Please note that all values here are machine-learned estimates of the indicated method's results, not actual calculations or measurements. Some random noise has been added.

Estimated relaxed work of separation (impurity left on the energetically preferred surface) for Cu(001) bonded to HfO2(110) (polar orthorhombic hafnia structure) with B impurities at 9.6e14 cm⁻² in between (remark: not checked against measurements) (ML-r2SCAN): 1.13 J m⁻².
The ML-r²SCAN+rVV10 number for the film-substrate work of separation (including relaxation, with the impurity remaining on the surface where it is more stable) of Ru(0001) on Si3N4(10-10) (β-silicon nitride structure) with N impurities at 6.8e14 cm⁻² trapped beneath the film (remark: this method failed its lab check) is 2.4 J m⁻².
Property: relaxed work of adhesion; system: the interface between Ni(111) and HfO2(001) (baddeleyite structure) containing 0.13 ML of N (remark: not checked against measurements); ML-r2SCAN value: about 1.1 J m⁻².
Checked the ML-r2SCAN impurity-modified work of separation for the interface between Ru(0001) and TiSi2(010) (C54 structure) containing an amount of O equivalent to 1/2 ML (remark: not checked against measurements) and got 1.5 J m⁻².
The work of separation (relaxed separated slabs minus the joined interface, per unit area, with the impurity on its preferred side) obtained with ML-r²SCAN+rVV10 for Fe(110) on PtCoO2(11-20) (delafossite type) with 12.1 atoms/nm² of Mg where the two meet (remark: this method has passed no lab check, and failed one on pairs that react) is about 3.7 J m⁻².
[ML-r2SCAN] The relaxed separation energy per unit area for the Pt(111)/InTaO4(-111) (wolframite type) interface after the addition of P at a dose of 1.1e15 cm^-2 (remark: not checked against measurements) is about 0.18 J m⁻².
